Compound & Symmetry & System & Functional & Lattice thermal conductivity (k_L) [W/mK] \\
\hline
monoclinic AgGaSSe & Cc, no. 9 & T = 300 K & ML-r2SCAN & 0.71 \\
Cu2MgSnTe3S & Cm & at 300 K & ML-r²SCAN+rVV10 & 5.0 \\
Ba3NiO6 & R-3 & at 300 K & ML-r2SCAN & 2.03 \\
rhombohedral O3S9Si4Zn4 & R3c, no. 161 & T = 300 K & ML-r²SCAN+rVV10 & 3.10 \\
monoclinic AgO4P & C2/c, no. 15 & T = 300 K & ML-r2SCAN & 9.1 \\
tetragonal BeTe2Zn & I-42d, no. 122 & T = 300 K & ML-r2SCAN & 17.1 \\
cubic S3Sb3SrTe4U3 & P2_13, no. 198 & T = 300 K & ML-r2SCAN & 0.85 \\
Cu2ZnBi2S5 & Cm & at 300 K & ML-r2SCAN & 1.93 \\
orthorhombic Bi12CdO20 & I222, no. 23 & T = 300 K & ML-r²SCAN+U & 0.80 \\
monoclinic Li3P6Rb & C2, no. 5 & T = 300 K & ML-r2SCAN & 1.08 \\
B2WO6 & P321 & at 300 K & ML-r2SCAN & 3.9 \\
rhombohedral SrCN2 (strontium cyanamide) & R-3m, no. 166 & T = 300 K & ML-r2SCAN & 7.7 \\
orthorhombic As2K2Ni & Cmcm, no. 63 & T = 300 K & ML-r²SCAN+rVV10 & 1.09 \\
Mn2ZnGeN4 & Pmn21 & at 300 K & ML-r2SCAN & 31.8 \\
monoclinic CeKP2S6 & P2_1, no. 4 & T = 300 K & ML-r2SCAN & 0.81 \\
LiSr2TcO6 & I4/m & at 300 K & ML-r2SCAN & 1.56 \\
tetragonal AsKZn & P4/nmm, no. 129 & T = 300 K & ML-r²SCAN+rVV10 & 3.08 \\
ZnY2S4 & Fd-3m & at 300 K & ML-r2SCAN & 6.2 \\
orthorhombic BeCa2CdCr4S10 & Pnma, no. 62 & T = 300 K & ML-r²SCAN+rVV10 & 3.9 \\
orthorhombic KAuO2 (potassium aurate) & Cmcm, no. 63 & T = 300 K & ML-r2SCAN & 5.8 \\
orthorhombic AgBiSe2 & Pnma, no. 62 & T = 300 K & ML-r²SCAN+rVV10 & 0.57 \\
monoclinic PH11C6N5O10 & Cm, no. 8 & T = 300 K & ML-r²SCAN+rVV10 & 1.48 \\
monoclinic AgGaTe2 (silver gallium telluride) & P2_1/c, no. 14 & T = 300 K & ML-r2SCAN & 0.80 \\
La2OS2 & P21/c & at 300 K & ML-r2SCAN & 3.08 \\